Estimates, from a fitted model

# ML-estimated band gap [eV]; ML-estimated atomic volume Ω [Å^3]
Ba2ZrS3.8O0.2: 1.76, 27
P2AgSbSe6: 1.67, 25
Ba2GeS2Te0.05Se1.95: 2.52, 29
Mg0.72Zn0.28O [P63mc]: 5.28, 10.1
cubic Sr3Lu2Zn5O11 [F-43m]: 3.67, 13.4
CaLi2Te4Sn: 1.07, 30
Sr3MoO6: 2.84, 14.6
PbSbO3: 2.54, 15.3
Ag2BF6: 2.80, 14.3
cubic In0.2Ga0.8P [F-43m]: 2.24, 21
orthorhombic Te0.8GeO0.2 [Pnma]: 0.67, 26
orthorhombic KSmSiSe4 [P212121]: 2.59, 28
Eu2AsBr: 1.34, 31
N0.92Ta0.01P0.99: 2.51, 14.1
CsSnCl1.9Br1.1: 2.34, 36
Ni3Os0.01Te0.99O6: 2.63, 10.3
CeTl2P1.7Ta0.3S7: 2.13, 25
K2HgAl(SH)S3: 2.99, 24
CaLuCuS3: 2.61, 20
KLi3.8Na0.2NbO5: 4.66, 11.4
Ba0.98Sr0.02TiO3: 3.24, 12.8
RbBrCl2: 2.90, 32
K2Hg6S7: 1.65, 26
BaTl2Se4: 1.38, 31
K2Ga3HN4: 2.82, 14.0
BeCdRuS4: 1.35, 18.6
Zn(SbS2)2: 1.79, 24
BaTeW2S9: 1.76, 25
orthorhombic MgFeSeO [Pnma]: 1.94, 16.8
Cd3CuSe3S3: 1.29, 23
Rb2Sm2Ag3Bi3Se10: 0.95, 28
hexagonal Al4SiC3.97Se0.03 [P63mc]: 2.46, 11.2